# Approximate values from a learned model for materials that may not exist (not calculations)

According to ML-r2SCAN+rVV10, a-Na0.95Zr0.05O0.383N0.128 (remark: a learned potential made the glass) has a density ρ of 2.81 g/cm^3.
At the ML-r²SCAN level, Ta49La34Ni17 metallic glass (remark: a learned potential made the glass) shows a density ρ of 10.57 g/cm^3.
According to ML-r2SCAN+rVV10, amorphous Sn37Ga32Zn31 oxide (remark: a learned potential made the glass) has a density ρ of 5.98 g/cm^3.
At the ML-r2SCAN+rVV10 level, amorphous B43Si42Hf15 oxynitride with 21% N (remark: a learned potential made the glass) shows a density ρ of 3.32 g/cm^3.
At the ML-r2SCAN+rVV10 level, amorphous 68.1La2O3·18.5ZrO2·13.4SiO2 (remark: a learned potential made the glass) shows a density ρ of 5.97 g/cm^3.
At the ML-r2SCAN+rVV10 level, a-Ge20Te20Se60 (remark: a learned potential made the glass) shows a density ρ of 4.52 g/cm^3.
According to ML-r2SCAN+rVV10, amorphous 62.6Nb2O5·37.4SnO2 (remark: a learned potential made the glass) has a density ρ of 4.66 g/cm^3.
According to ML-r2SCAN+rVV10, amorphous 64SiO2·22GeO2·14TiO2 (remark: a learned potential made the glass) has a density ρ of 2.65 g/cm^3.
According to ML-r2SCAN+rVV10, a-Ga25Ge35Te12Se28 (remark: a learned potential made the glass) has a density ρ of 5.10 g/cm^3.
At the ML-r2SCAN+rVV10 level, a-Ag15Si49Te30Se6 (remark: a learned potential made the glass) shows a density ρ of 4.81 g/cm^3.
At the ML-r2SCAN+rVV10 level, a-Si0.68Sr0.12Y0.1Al0.1O0.712N0.712 (remark: a learned potential made the glass) shows a density ρ of 3.34 g/cm^3.
According to ML-r2SCAN+rVV10, amorphous W39Al16Se45 (remark: a learned potential made the glass) has a density ρ of 8.93 g/cm^3.
At the ML-r²SCAN level, Fe53W9Si10P28 metallic glass (remark: a learned potential made the glass) shows a density ρ of 7.77 g/cm^3.
At the ML-r²SCAN level, a-Ge64P8N28 (remark: a learned potential made the glass) shows a density ρ of 4.73 g/cm^3.
At the ML-r2SCAN+rVV10 level, amorphous 57.1BaO·37SiO2·5.8Al2O3 (remark: a learned potential made the glass) shows a density ρ of 4.45 g/cm^3.
At the ML-r2SCAN+rVV10 level, amorphous Al64Co36 oxide (remark: a learned potential made the glass) shows a density ρ of 3.93 g/cm^3.
According to ML-r2SCAN+rVV10, amorphous Ag31Ge2Se62S5 (remark: a learned potential made the glass) has a density ρ of 6.01 g/cm^3.
According to ML-r²SCAN, amorphous Zr53Y47 (remark: a learned potential made the glass) has a density ρ of 5.42 g/cm^3.
At the ML-r2SCAN+rVV10 level, a-Sn22Si50Sb28 (remark: a learned potential made the glass) shows a density ρ of 4.90 g/cm^3.
According to ML-r2SCAN+rVV10, amorphous 69.5ZrO2·23.5MgO·7Y2O3 (remark: a learned potential made the glass) has a density ρ of 5.07 g/cm^3.
At the ML-r2SCAN+rVV10 level, a-Sn3Ge22Se75 (remark: a learned potential made the glass) shows a density ρ of 4.22 g/cm^3.
According to ML-r2SCAN+rVV10, amorphous Sn46Zn35In19 oxide (remark: a learned potential made the glass) has a density ρ of 6.43 g/cm^3.
At the ML-r2SCAN+rVV10 level, amorphous 63.8ZnO·22.7HfO2·8.1In2O3·5.4SnO2 (remark: a learned potential made the glass) shows a density ρ of 6.90 g/cm^3.
According to ML-r2SCAN+rVV10, amorphous 56.2Bi2O3·43.8GeO2 (remark: a learned potential made the glass) has a density ρ of 7.57 g/cm^3.
According to ML-r²SCAN, amorphous Fe61Al31Ba8 (remark: a learned potential made the glass) has a density ρ of 5.46 g/cm^3.
At the ML-r²SCAN level, amorphous Co60Cu28Si12 (remark: a learned potential made the glass) shows a density ρ of 8.35 g/cm^3.
According to ML-r2SCAN+rVV10, a-Mg0.44Hf0.31B0.25O0.703N0.488 (remark: a learned potential made the glass) has a density ρ of 5.57 g/cm^3.
At the ML-r2SCAN+rVV10 level, amorphous Bi51K43Zn6 oxide (remark: a learned potential made the glass) shows a density ρ of 6.11 g/cm^3.
According to ML-r2SCAN+rVV10, amorphous 79.6ZrO2·15.7TiO2·4.7Al2O3 (remark: a learned potential made the glass) has a density ρ of 5.14 g/cm^3.
According to ML-r2SCAN+rVV10, a-Si57Sb12Se27S4 (remark: a learned potential made the glass) has a density ρ of 3.52 g/cm^3.
At the ML-r2SCAN+rVV10 level, amorphous Al40Zr35Ni25 oxide (remark: a learned potential made the glass) shows a density ρ of 4.61 g/cm^3.
According to ML-r²SCAN, amorphous Ca57Ti32Fe11 (remark: a learned potential made the glass) has a density ρ of 2.36 g/cm^3.